Estimates from a network trained on simulations for real and hypothetical materials

We ran ML-DFT-r2SCAN on RbCuSe2 (space group Cccm) and found that its estimated band gap is 0.44 eV.
When the TlErS2(0001)/In2O3(110) heterointerface is calculated with ML-r2SCAN+rVV10 with HSE06 band edges (remark: 4f levels left out), the valence offset (film less substrate) is 2.56 eV.
We ran ML-DFT-r2SCAN on the a-SiO2/a-HfO2 heterostructure with a ternary oxide interlayer of 50 cation% Ce and 50 cation% Ti (remark: a learned potential made the glass; this method failed a lab check; the HfO2 is largely crystalline) and found that its threshold shift is -0.388 V.
When Im-3m Na(100) on P4/nmm PrOI(001) is calculated with ML-r2SCAN+rVV10 with HSE06 band edges (remark: this method failed a lab check; 4f levels left out), the electron barrier is 0.37 eV.
We ran ML-DFT-r2SCAN on the a-HfO2/MoPb interface (remark: a learned potential made the glass) and found that its unrelaxed work of separation is 0.31 J/m².
We ran ML-DFT-r2SCAN on Ag2HfTe3 (space group P1) and found that its shear modulus is 17.2 GPa.
When Cu3GeSi2O9 (space group P2_1/m) is calculated with ML-r2SCAN+U and HSE06, the electronic permittivity is 3.04.
We ran ML-DFT-HSE06 on N(S) in spinel Tm2CdS4 (remark: further charges may be stable; 4f levels left out) and found that its transition level above valence band (0/-1) is 0.52 eV.
When the a-HfZnO3/InGaAs2 insulator-semiconductor interface is calculated with ML-r2SCAN with hybrid band edges (remark: a learned potential made the glass; this method failed a lab check), the electron barrier is 1.98 eV.
We ran ML-r2SCAN with HSE06's shift on amorphous SiZrYON (29.8 at.% Si, 6 at.% Zr, 1.9 at.% Y, 38 at.% O and 24.3 at.% N) (remark: a learned potential made the glass; this method failed a lab check) and found that its estimated Tauc gap is 3.96 eV.
We ran ML-DFT-r2SCAN on Ce3Y4Cu3Pd3O23 (space group P2/m) and found that its estimated band gap is 0.14 eV.
We ran ML-DFT-r2SCAN on Sc3Pd4Ga (space group R-3m) and found that its formation energy is -0.90 eV/atom.